Formula	Symmetry	Case	Method	Remark	Defect formation energy of the 0 charge state for EF at the valence band edge [eV]
C8H7BrO3	No. 59	native carbon interstitial, in the growth environment that most promotes this defect	ML-r2SCAN with HSE06 band edges	further charges may be stable	3.65
Hf2S6Te	No. 12	sulfur-site iodine, in the growth environment that most promotes this defect	ML-r2SCAN+rVV10 with HSE06 band edges	further charges may be stable	1.79
Ca2ZnN2	I4/mmm	Li on Zn's site, in the growth that favours it most	ML-r2SCAN with HSE06 band edges	further charges may be stable	1.62
KNaTe	No. 62	tellurium-site fluorine, in the growth environment that most promotes this defect	ML-r2SCAN+rVV10 with HSE06 band edges	further charges may be stable	1.41
AsRuV	No. 216	arsenic-site germanium, in the growth environment that most promotes this defect	ML-r2SCAN with HSE06 band edges	further charges may be stable	1.18
K6O7Si2	No. 14	oxygen-site chlorine, in the growth environment that most promotes this defect	ML-r2SCAN with HSE06 band edges	further charges may be stable	3.24
SeTeZn2	No. 156	tellurium-site iodine, in the growth environment that most promotes this defect	ML-r2SCAN+rVV10 with HSE06 band edges	further charges may be stable	1.25
InO3Y	No. 185	oxygen-site carbon, in the growth environment that most promotes this defect	ML-r2SCAN with HSE06 band edges	further charges may be stable	4.97
Zr2N2S	P63/mmc	Se on N's site, in the growth that favours it most	ML-r2SCAN with HSE06 band edges	further charges may be stable	2.85
AgAlTe2	I-42d	interstitial Ag, in the growth that favours it most	ML-r2SCAN+rVV10 with HSE06 band edges	further charges may be stable	2.01
Ag2FeSiS4	Pmn21	Si on Fe's site, in the growth that favours it most	ML-r2SCAN+rVV10 with HSE06 band edges	further charges may be stable	1.96
AgBi2Se3Cl	P21/m	Sr on Ag's site, in the growth that favours it most	ML-r2SCAN+rVV10 with HSE06 band edges	further charges may be stable	1.94